Estimates for ideal, clean interfaces

film of monoclinic NbSb₂(201̄) on orthorhombic SrSn(010) by ML-r2SCAN+rVV10 → work of separation (WoS) 1.04 J/m2
film of cubic KTaO₃(110) on double perovskite Ca₃WO₆(010) by ML-r2SCAN+rVV10 → work of separation (WoS) 2.28 J/m2
film of cubic BaNbO₃(111) on rhombohedral Sb(0001) by ML-r2SCAN+rVV10 → work of separation (WoS) 1.48 J/m2
film of cubic RhSi(110) on cubic YPo(100) by ML-r2SCAN+rVV10 → work of separation (WoS) 2.07 J/m2
fluorite-type PbF₂(111) with a Sb(0001) overlayer by ML-r2SCAN+rVV10 (remark: this method failed a lab check: a work of adhesion's change between two substrates) → interfacial cleavage energy 0.31 J/m2
film of hexagonal Pt₂Ge(101̄0) on monoclinic ZnSiO₃(110) by ML-r2SCAN+rVV10 (remark: this method failed a lab check: work of separation) → work of separation (WoS) 1.23 J/m2
Fm-3m TiN(100) on Fd-3m NdMg2(100) by ML-r2SCAN+rVV10 → work of separation (WoS) 1.69 J/m2
film of tetragonal FePd(001) on hexagonal LiPd(101̄0) by ML-r2SCAN+rVV10 → work of separation (WoS) 3.52 J/m2
film of bcc Na(100) on rhombohedral Y₂C(101̄4) by ML-r2SCAN+rVV10 → work of separation (WoS) 0.67 J/m2
film of hexagonal Be(101̄1) on chalcopyrite MgGeAs₂(110) by ML-r2SCAN+rVV10 (remark: this method failed a lab check: work of separation) → work of separation (WoS) 1.46 J/m2
film of hexagonal Ti(0001) on monoclinic NbAs₂(101̄) by ML-r2SCAN+rVV10 → work of separation (WoS) 3.96 J/m2
film of cubic ZrRh₃(111) on rhombohedral InSe(0001) by ML-r2SCAN+rVV10 (remark: this method failed a lab check: work of separation) → work of separation (WoS) 1.32 J/m2
Pnma IrSi(011) on I41/a BaMoO4(101) by ML-r2SCAN+rVV10 (remark: this method failed a lab check: work of separation) → work of separation (WoS) 0.88 J/m2
Pm-3m FeCo(110) on Fm-3m Ca(111) by ML-r2SCAN+rVV10 → work of separation (WoS) 2.62 J/m2
film of orthorhombic PtGe₂(010) on δ-Ni₂Si(101) by ML-r2SCAN+rVV10 → work of separation (WoS) 2.51 J/m2
film of cubic Ca(110) on D03 Fe₃Si(110) by ML-r2SCAN+rVV10 → work of separation (WoS) 1.92 J/m2
Sc(0001) on TiO2(001) (anatase structure) by ML-r2SCAN+rVV10 (remark: this method failed a lab check: a work of adhesion's change between two substrates) → interfacial cleavage energy 3.14 J/m2
film of tetragonal Ni₂B(211) on tetragonal Ba₂ZnN₂(110) by ML-r2SCAN+rVV10 (remark: this method failed a lab check: work of separation) → work of separation (WoS) 1.88 J/m2
film of cubic Lu₂Ti₂O₇(100) on hexagonal BeO(112̄0) by ML-r2SCAN+rVV10 → work of separation (WoS) 0.97 J/m2
film of fluorite-type NiSi₂(110) on orthorhombic Sr₂SnS₄(100) by ML-r2SCAN+rVV10 (remark: this method failed a lab check: work of separation) → work of separation (WoS) 0.53 J/m2
Pn-3m SiC2N4(110) on P42/mnm MgF2(110) by ML-r2SCAN+rVV10 → work of separation (WoS) 0.57 J/m2
film of bcc W(110) on orthorhombic La₃TaO₇(001) by ML-r2SCAN+rVV10 (remark: this method failed a lab check: work of separation) → work of separation (WoS) 1.76 J/m2
film of L12 NbIr₃(111) on cubic GaP(110) by ML-r2SCAN+rVV10 (remark: this method failed a lab check: work of separation) → work of separation (WoS) 2.79 J/m2
Pbam Y4C5(100) on P4/nmm CaHCl(001) by ML-r2SCAN+rVV10 (remark: this method failed a lab check: work of separation) → work of separation (WoS) 0.45 J/m2
P63/mmc NbSe2(0001) on R-3m NaHF2(11-20) by ML-r2SCAN+rVV10 (remark: this method failed a lab check: work of separation) → work of separation (WoS) 0.25 J/m2
film of paraelectric BaAl₂O₄(0001) on zinc-blende AlSb(111)B by ML-r2SCAN+rVV10 → work of separation (WoS) 1.96 J/m2
film of rutile RuO₂(100) on monoclinic CuAl(112̄) by ML-r2SCAN+rVV10 → work of separation (WoS) 2.76 J/m2
I-4 ZnGa2Te4(001) on P-3m1 Ba3MgNb2O9(10-12) by ML-r2SCAN+rVV10 → work of separation (WoS) 0.99 J/m2
P6/mmm LaZn5(0001) on Fm-3m DyH2(110) by ML-r2SCAN+rVV10 → work of separation (WoS) 1.67 J/m2
film of fcc Pd(111) on rhombohedral PdCoO₂(011̄2) by ML-r2SCAN+rVV10 → work of separation (WoS) 2.27 J/m2
film of orthorhombic MoP₂(010) on SiO₂(001) [P4₁2₁2] by ML-r2SCAN+rVV10 (remark: this method failed a lab check: work of separation) → work of separation (WoS) 1.84 J/m2
film of β-Ta₂N(0001) on tetragonal BaTe₃(101) by ML-r2SCAN+rVV10 (remark: this method failed a lab check: work of separation) → work of separation (WoS) 2.91 J/m2